Surrogate-model predictions

{"compound": "Pb(100) on a Rb2TeCl6(100) substrate", "method": "ML-r2SCAN+rVV10", "remark": "this method failed a lab check: work of separation", "work of separation [J m-2]": 0.2}
{"compound": "RbH(110) on a SrP(10-10) substrate", "method": "ML-r2SCAN+rVV10", "work of separation [J m-2]": 0.8}
{"compound": "interface between Nb(110) and scheelite-type LiYF4(112)", "method": "ML-r2SCAN+rVV10", "remark": "this method failed a lab check: a work of adhesion's change between two substrates", "work of separation [J m-2]": 0.8}
{"compound": "interface between RuAl(110) and TiSi2(111) (C49 type)", "method": "ML-r2SCAN+rVV10", "remark": "this method has passed no lab check, and failed one on pairs that react", "work of separation [J m-2]": 3.8}